Values estimated by a neural network for known or invented materials (not simulated directly):

Calculations on Cmcm Fe3Al2Si4(001) on R-3m Sb2Te2Se(0001) with ML-r2SCAN+rVV10 with HSE06 band edges (remark: this method failed a lab check) yield an electron Schottky barrier of -0.3 eV.